Learned estimates of DFT results for known or invented materials (not first-principles results):

ML-HSE06 + spin-orbit coupling run on In0.3125Al0.6875As0.375P0.625/In0.25Al0.3125Ga0.4375As interface, (001) orientation, at the in-plane lattice constant of AlAs0.5625P0.4375 (remark: this method failed a lab check) finished: ΔEc (In0.25Al0.3125Ga0.4375As relative to In0.3125Al0.6875As0.375P0.625) = 0.1 eV
ML-HSE06 + spin-orbit coupling run on AlxGa1−xSb (x = 0.25)/InxAl1−xSb (x = 0.25) interface, (001) orientation, at the in-plane lattice constant of InP (remark: this method failed a lab check) finished: ΔEc (In0.25Al0.75Sb relative to Al0.25Ga0.75Sb) = -0.1 eV
ML-HSE06 + spin-orbit coupling run on In0.375Al0.625As0.3125Sb0.6875/GaAs1−xSbx (x = 0.6875) interface, (110) orientation, at the in-plane lattice constant of GaSb (remark: this method failed a lab check) finished: ΔEc (GaAs0.3125Sb0.6875 relative to In0.375Al0.625As0.3125Sb0.6875) = -0.7 eV
ML-HSE06 + spin-orbit coupling run on In0.0625Al0.0625Ga0.875N/In0.375Al0.625N on AlN(0001) (remark: this method failed a lab check) finished: ΔEc (In0.375Al0.625N relative to In0.0625Al0.0625Ga0.875N) = -0.4 eV
ML-HSE06 + spin-orbit coupling run on In0.25Ga0.75As0.1875P0.8125/AlAs0.8125P0.0625Sb0.125 on GaAs(001) (remark: this method failed a lab check) finished: ΔEc (AlAs0.8125P0.0625Sb0.125 relative to In0.25Ga0.75As0.1875P0.8125) = -0.2 eV
ML-HSE06 + spin-orbit coupling run on In0.5Ga0.5As/Al0.8125Ga0.1875As0.5Sb0.5 on Al0.5Ga0.5Sb(001) (remark: this method failed a lab check) finished: ΔEc (Al0.8125Ga0.1875As0.5Sb0.5 relative to In0.5Ga0.5As) = 1.0 eV
ML-HSE06 + spin-orbit coupling run on GaAs1−xSbx (x = 0.75)/GaAs1−xSbx (x = 0.125) interface, (110) orientation, at the in-plane lattice constant of InP (remark: this method failed a lab check) finished: ΔEc (GaAs0.875Sb0.125 relative to GaAs0.25Sb0.75) = -0.6 eV
ML-HSE06 + spin-orbit coupling run on AlxGa1−xAs (x = 0.125)/GaAs1−xSbx (x = 0.375) interface, (001) orientation, at the in-plane lattice constant of In0.4375Ga0.5625As (remark: this method failed a lab check) finished: ΔEc (GaAs0.625Sb0.375 relative to Al0.125Ga0.875As) = 0.0 eV
ML-HSE06 + spin-orbit coupling run on In0.0625Al0.4375Ga0.5N/aluminum nitride interface, (10−10) orientation, at the in-plane lattice constant of Al0.6875Ga0.3125N (remark: this method failed a lab check) finished: ΔEc (AlN relative to In0.0625Al0.4375Ga0.5N) = 1.0 eV
ML-HSE06 + spin-orbit coupling run on InxGa1−xAs (x = 0.9375)/InxAl1−xSb (x = 0.125) interface, (001) orientation, at the in-plane lattice constant of In0.75Al0.25As (remark: this method failed a lab check) finished: ΔEc (In0.125Al0.875Sb relative to In0.9375Ga0.0625As) = 1.2 eV
ML-HSE06 + spin-orbit coupling run on InxGa1−xAs (x = 0.5625)/In0.375Al0.5Ga0.125As0.25P0.75 interface, (110) orientation, at the in-plane lattice constant of GaAs (remark: this method failed a lab check) finished: ΔEc (In0.375Al0.5Ga0.125As0.25P0.75 relative to In0.5625Ga0.4375As) = 0.5 eV
ML-HSE06 + spin-orbit coupling run on Al0.125Ga0.875As0.4375Sb0.5625/AlAs1−xPx (x = 0.0625) interface, (001) orientation, at the in-plane lattice constant of GaSb (remark: this method failed a lab check) finished: ΔEc (AlAs0.9375P0.0625 relative to Al0.125Ga0.875As0.4375Sb0.5625) = 0.1 eV
ML-HSE06 + spin-orbit coupling run on GaAs0.75Sb0.25/Al0.5Ga0.5As0.1875P0.8125 on InAs(001) (remark: this method failed a lab check) finished: ΔEc (Al0.5Ga0.5As0.1875P0.8125 relative to GaAs0.75Sb0.25) = 0.2 eV
ML-HSE06 + spin-orbit coupling run on ZnS1−xTex (x = 0.4375)/HgxZn1−xSe (x = 0.3125) interface, (001) orientation, at the in-plane lattice constant of Zn0.1875Cd0.8125Se (remark: this method failed a lab check) finished: ΔEc (Hg0.3125Zn0.6875Se relative to ZnS0.5625Te0.4375) = -1.0 eV
ML-HSE06 + spin-orbit coupling run on zinc oxide/In0.25Al0.625Ga0.125As interface, (0001) orientation, at the in-plane lattice constant of AlN (remark: this method failed a lab check) finished: ΔEc (In0.25Al0.625Ga0.125As relative to ZnO) = 0.5 eV
ML-HSE06 + spin-orbit coupling run on InAs1−xSbx (x = 0.125)/In0.5625Al0.3125Ga0.125As0.75Sb0.25 interface, (001) orientation, at the in-plane lattice constant of InP (remark: this method failed a lab check) finished: ΔEc (In0.5625Al0.3125Ga0.125As0.75Sb0.25 relative to InAs0.875Sb0.125) = 0.5 eV
ML-HSE06 + spin-orbit coupling run on Mg0.125Cd0.125Hg0.75O/MgxZn1−xO (x = 0.375) interface, (10−10) orientation, at the in-plane lattice constant of GaN (remark: this method failed a lab check) finished: ΔEc (Mg0.375Zn0.625O relative to Mg0.125Cd0.125Hg0.75O) = 1.3 eV
ML-HSE06 + spin-orbit coupling run on MgS1−xTex (x = 0.0625)/MgS1−xSex (x = 0.6875) interface, (001) orientation, at the in-plane lattice constant of In0.3125Al0.6875As (remark: this method failed a lab check) finished: ΔEc (MgS0.3125Se0.6875 relative to MgS0.9375Te0.0625) = -0.1 eV
ML-HSE06 + spin-orbit coupling run on In0.125Al0.875As0.0625P0.9375/In0.25Al0.75As0.5P0.5 interface, (110) orientation, at the in-plane lattice constant of GaAs (remark: this method failed a lab check) finished: ΔEc (In0.25Al0.75As0.5P0.5 relative to In0.125Al0.875As0.0625P0.9375) = 0.2 eV
ML-HSE06 + spin-orbit coupling run on InxGa1−xSb (x = 0.1875)/In0.5625Ga0.4375As0.25Sb0.75 interface, (001) orientation, at the in-plane lattice constant of GaSb (remark: this method failed a lab check) finished: ΔEc (In0.5625Ga0.4375As0.25Sb0.75 relative to In0.1875Ga0.8125Sb) = -0.3 eV
ML-HSE06 + spin-orbit coupling run on Hg0.6875Zn0.1875Cd0.125S0.1875Te0.8125/cadmium telluride interface, (110) orientation, at the in-plane lattice constant of CdTe (remark: this method failed a lab check) finished: ΔEc (CdTe relative to Hg0.6875Zn0.1875Cd0.125S0.1875Te0.8125) = 1.0 eV
ML-HSE06 + spin-orbit coupling run on ZnS1−xSex (x = 0.875)/GaP1−xSbx (x = 0.375) interface, (110) orientation, at the in-plane lattice constant of GaAs (remark: this method failed a lab check) finished: ΔEc (GaP0.625Sb0.375 relative to ZnS0.125Se0.875) = 0.2 eV
ML-HSE06 + spin-orbit coupling run on silicon/silicon interface, (001) orientation, at the in-plane lattice constant of Si0.96875Sn0.03125 (remark: this method failed a lab check) finished: ΔEc (second layer relative to the first layer) = 0.0 eV
ML-HSE06 + spin-orbit coupling run on GaAs1−xSbx (x = 0.8125)/In0.4375Al0.1875Ga0.375As0.6875Sb0.3125 interface, (001) orientation, at the in-plane lattice constant of In0.75Al0.25As (remark: this method failed a lab check) finished: ΔEc (In0.4375Al0.1875Ga0.375As0.6875Sb0.3125 relative to GaAs0.1875Sb0.8125) = -0.3 eV